Compound  Symmetry  Functional  Modulus of rigidity [GPa]
CaCd3InLiO6  C2  ML-r2SCAN+U  56
Ac4As8GeSe5Th10  P-6m2  ML-r2SCAN+rVV10  43
Nb2OsAl3  P63/mmc  ML-PBEsol  100
As2O18P4Zn3  C2  ML-r2SCAN  44
LaIrGe  P63/mmc  ML-r2SCAN  22
AlCuTa10Zr6  C2/m  ML-r2SCAN  42
AuGaSc  P4_122  ML-r2SCAN+rVV10  50
Am6N8ScY  Cmmm  ML-r2SCAN  83